ML estimates for real and hypothetical materials (not calculations).

amorphous Ti45Si29In26 oxide was studied in ML-r²SCAN (remark: a learned potential made the glass), where its static dielectric constant equals 14.6.

Within ML-r²SCAN, a (10-11) slab of C6 Ca3 Ga4 in No. 191 is found to have a surface energy of 0.96 J/m2.

Vacancy-mediated O self-diffusion in Ca2 O16 Sn7 in No. 148 (ion charge: -2, path: the easiest) was studied in ML-r2SCAN on a learned potential's paths, where its migration barrier equals 0.96 eV.

Within ML-r²SCAN, the Ag_Zn–Zn_Ag double antisite in Ag1 In1 Se4 Zn2 in No. 121 (charge: 0) is found to have an energy to exchange two nearby atoms of 0.23 eV.

Within ML-r²SCAN, a (001) slab of Ni1 Si1 Y1 in No. 129 is found to have a work function of 2.60 eV.

Nb3Rh deposited on Si (110), with Pt segregation was studied in ML-r²SCAN, where its interface energy equals -0.40 J/m².

MgGaTaO5 in C2/c was studied in ML-r²SCAN, where its shear modulus equals 59 GPa.

Sc3CoC4 on AlN(000-1) was studied in ML-r²SCAN, where its interface energy equals 1.71 J/m².

Within ML-r²SCAN, Ag1 Cr2 Li1 S4 in No. 82 is found to have an electron effective mass of 1.76 m_e.

Within ML-r2SCAN+rVV10, a (100) slab of Ag2 S2 Se2 Sn1 Sr1 in No. 5 is found to have an ionization potential of 5.27 eV.

O6 Sn2 Ti1 in No. 148 was studied in ML-r2SCAN+rVV10, where its predicted band gap equals 3.03 eV.

Within ML-RPBE, a (121) slab of Ag5 Co1 Ti4 in No. 83 is found to have an adsorption energy of H by RPBE of -0.66 eV.